These calculated values have been blurred a little, so none is exact

## m-hafnium dioxide, C-on-O substitution adjacent to a Si-on-Hf substitution
approximate DFT-HSE06 results
pair binding energy (positive means attraction) for C_O^-2 + Si_Hf^0 -> (C_O-Si_Hf)^-2: 2.02 eV